# A fitted model's guesses for real and hypothetical materials (not calculations)

ML-DFT (r2SCAN) gives Th2Zn3Sn (P-3m1, no. 164) (remark: probably metallic, and in good metals electrons carry most of the heat) a minimum lattice thermal conductivity κ_min of 0.561 W m⁻¹ K⁻¹.
ML-r²SCAN+rVV10 gives Rb2CaZnCl6 (P4mm, no. 99) an estimated direct gap Eg^dir of 4.96 eV.
ML-r²SCAN+rVV10 gives La7RhI12 (R-3, no. 148) a c-axis hole effective mass of 3.1 mₑ.
ML-DFT (r2SCAN) gives TiNiAgAl (F-43m, no. 216) a −ε1/ε2 at 633 nm of 0.00.
ML-DFT (r2SCAN) predicts that TaRuIrLa (F-43m, no. 216) has a Poisson's ratio (μ) of 0.424.
ML-r²SCAN+rVV10 predicts that BaRbZnAl (R3m) has a mean imaginary part of the interband dielectric function from 800 to 2500 nm of 27.7.
ML-r²SCAN+rVV10 gives K3Cu2Cl2F5 (I4/mmm, no. 139) an electron density-of-states effective mass of 5.6 mₑ.
ML-DFT (r2SCAN) predicts that MnPt4La (P-1, no. 2) has a Debye temperature of 244 K.
ML-DFT (r2SCAN) gives In6Ga6Si7Ni19Mo6 (R-3m) a volume-normalized absorption cross section of a small nanosphere in water (400–700 nm) of 14.0 μm²/μm³.
ML-DFT (r2SCAN) gives BiF3 (P6_3/m, no. 176) a conduction-band effective mass parallel to the ab plane of 1.94 mₑ.
ML-r²SCAN+SOC gives B8H6CdBr2N4 (P2_1/c, no. 14) a spin splitting ΔEVB of 0.00 meV.
ML-r²SCAN+rVV10 predicts that Cu3NbSe4(100) [P-43m] deposited on Ba2OTe(001) [P4/nmm] has an interface dipole of 0.34 eV.
ML-r²SCAN+U shifted to the HSE06 gap gives VRhGeO6 (P42nm) a refractive index for 589 nm light polarised normal to the c axis of 3.45.
ML-DFT (r2SCAN) predicts that Pt3Mn2Sb (Cmcm, no. 63) has a K/μ of 3.81.
ML-r²SCAN+rVV10 gives Ni(001) bonded to rock salt-structured KBr(110) (remark: this method failed a lab check) an adhesion work (no more than twice the surface energy of the metal) of 0.66 J/m2.
ML-r²SCAN+rVV10 gives ordered NbTe0.5Se1.5 (P4/mmm, no. 123) a minimum unscreened plasma energy over polarizations of 1.19 eV.